Rough figures, taken from calculations and perturbed at random

Q: What does approximate HSE06 give for the Mg_Hf-V_O pair in polar orthorhombic HfO2 (remark: the host may rearrange around Mg_Hf(0))?
A: The binding energy for all-neutral constituents is 6.36 eV.